WZr2N2O10 [C2/c]; ML-r²SCAN+rVV10; enthalpy of formation -2.11 eV/atom